- GaHfPO$_6$ in R$\bar{3}$c: ML-DFT (r2SCAN) (remark: without LO-TO splitting) ω$_{max}$(Γ) 931 cm⁻¹
- RuAl(110) deposited on YF$_3$(010): ML-r2SCAN+rVV10 with HSE06 band edges electron injection barrier 3.68 eV
- ZrTi3O8 in P-1, O migration by the vacancy mechanism, charge: -2, path: the easiest: ML-r2SCAN on a learned potential's paths E$_m$ 0.77 eV
- Rh(111) deposited on Sb$_2$O$_3$(100): ML-r2SCAN+rVV10 with HSE06 band edges electron injection barrier 1.46 eV
- Ti$_2$Pd$_8$Au in C2/m, titanium–gold anti-site defect pair, charge: 0: ML-DFT (r2SCAN) site-exchange energy for two neighboring atoms 0.37 eV
- (100) Au$_2$S$_3$ surface in Fdd2: ML-DFT (r2SCAN) VBM depth below vacuum 5.79 eV
- Mg$_2$NiSi$_3$ in I4mm: ML-DFT (r2SCAN) shear modulus 36.6 GPa
- Pd(001) on SnO2(100) (rutile structure): ML-r2SCAN+rVV10 with HSE06 band edges electron injection barrier 0.02 eV
- PdPt$_3$Sc$_4$O$_{14}$ in Pmna: ML-DFT (r2SCAN) formation energy per atom -2.13 eV atom⁻¹
- Ca$_{23}$PdHf$_4$O$_{32}$ in Cmmm: ML-DFT (r2SCAN) B$_0$ 112 GPa
- Sr$_2$YCuPoTe$_3$ in P2/m: ML-DFT (r2SCAN) CBM effective mass 0.42 m0
- LaB$_{18}$P$_{12}$S$_7$Cl$_7$ in P$\bar{1}$: ML-r2SCAN+rVV10 effective mass of holes 1.41 m0
- 39.9Ta$_2$O$_5$-30.8TiO$_2$-29.4ZrO$_2$ glass (mol%): ML-DFT (r2SCAN) (remark: a learned potential made the glass) DC dielectric constant 21.4
- LaNbO$_4$ in C2/m, vacancy-mediated lanthanum self-diffusion, ion charge: 3, path: the easiest: ML-r2SCAN on a learned potential's paths E$_m$ 1.90 eV
- MgTe–MgSe$_{0.4375}$Te$_{0.5625}$ heterointerface on a (001) MgTe substrate: ML-HSE06 + spin-orbit coupling (remark: this method failed a lab check) CBO (MgSe$_{0.4375}$Te$_{0.5625}$ relative to MgTe) -0.38 eV
- (221) VInB$_4$ surface in Cmmm: ML-DFT (r2SCAN) work function 4.55 eV
- Li$_2$Si$_2$O$_5$ in Ccc2, silicon self-interstitial (Si$_{i}$), defect formation energy minimized over growth conditions: ML-r2SCAN with HSE06 band edges (remark: further charges may be stable) midgap formation energy 4.16 eV
- MnCuRh6 in P-6m2, Rh and Mn on each other's sites, charge: 0: ML-DFT (r2SCAN) site-exchange energy for two neighboring atoms -0.18 eV
- amorphous Ge15Sb6Te36Se43: an ML model of a learned potential density (d) 4.82 g/cm^3
- (11$\bar{2}$) CoNi(CHf)$_4$·5H$_2$O surface in C2/m, from the bulk band edges: ML-hybrid DFT (HSE06) VBM depth below vacuum 5.51 eV
- BaOs4B4 in P42/n: ML-DFT (r2SCAN) B$_0$ 242 GPa
- K$_4$Ba$_3$Bi$_7$O$_{21}$ in P4/mmm: ML-r2SCAN+rVV10 B$_0$ 130 GPa
- FePd$_2$Al$_4$ in R$\bar{3}$m: ML-DFT (r2SCAN) shear modulus 72 GPa
- Ni$_{34}$Zn$_{12}$As$_{11}$ in Cmmm: ML-DFT (r2SCAN) estimated energy gap 0.00 eV